Rough figures, taken from calculations and perturbed at random

1. beta-Ga2O3, complex of chlorine on the oxygen site and a hydrogen atom at an interstitial site: approximate HSE06 energy lowering upon pairing, Cl_O(+1) + H_i(+1) → Cl_O–H_i(+2) -0.44 eV
2. polar orthorhombic HfO2, Sc_Hf-Sr_Hf complex: approximate HSE06 (remark: the host may rearrange around Sc_Hf–Sr_Hf(+1); the host may rearrange around Sr_Hf(+1)) fixed-charge binding energy (q = +1) 0.77 eV
3. HfZrO4 (Pc), complex of C in place of one O atom and a C atom occupying an O site, an ordered alloy: approximate HSE06 (remark: a level of C_O–C_O may be missing) energy released by the reaction C_O(+2) + C_O(+2) → C_O–C_O(+4) 4.05 eV
4. wurtzite GaN, Mn_Ga substitutional defect as a nearest neighbour of a single Be atom replacing Ga: approximate HSE06 complex binding energy for total charge -1 -0.28 eV